These calculated values have been blurred a little, so none is exact

| Compound | Symmetry | Case | Theory | Remark | Result |
|---|---|---|---|---|---|
| c-Si | - | Ge-S pair (Ge(Si)–S(Si)) | approximate HSE06 | - | (+/0) charge transition level above the VBM 1.27 eV |
| BN | P63/mmc | Ge migration by the interstitial mechanism, hexagonal, charge 0, unpaired electrons: 2 | approximate r2SCAN | - | migration energy for two-dimensional diffusion in the (0 0 1) plane 0.49 eV |
| HfZrO4 | Pc | Sr on Hf's site next to a vacancy of O, an ordered alloy | approximate HSE06 | - | binding energy of the complex ((Sr(Hf)-V(O))²⁻ formed from Sr(Hf)²⁻ + V(O)⁰, positive = bound) 0.32 eV |
| monoclinic ZrO2 | P21/c | La on Zr's site next to interstitial H | approximate HSE06 | - | binding energy of the complex (neutral defects, positive = bound) 4.35 eV |
| 4H-SiC | P63mc | Ti on Si's site next to a vacancy of Si | approximate HSE06 | Ti_Si–v_Si can rearrange into a lower defect | (2-/3-) charge transition level above the VBM 2.57 eV |
| ferroelectric orthorhombic HfO₂ | - | F-Y pair (F(O)–Y(Hf)) | approximate HSE06 | - | (+/0) charge transition level above the VBM 0.52 eV |
| cubic Y₂O₃ | - | F-Zr pair (F(O)–Zr(Y)) | approximate HSE06 | - | binding energy of the complex ((F(O)-Zr(Y))²⁺ formed from F(O)⁺ + Zr(Y)⁺, positive = bound) -0.51 eV |
| hexagonal La₂O₃ | P-3m1 | Zr-vacancy pair (Zr(La)–V(O)) | approximate HSE06 | - | binding energy of the complex ((Zr(La)-V(O))²⁺ formed from Zr(La)⁺ + V(O)⁺, positive = bound) 0.25 eV |
| sinoite (Si₂N₂O) | - | N-N pair (N(O)–N(O)) | approximate HSE06 | - | (2+/+) charge transition level above the VBM 0.7 eV |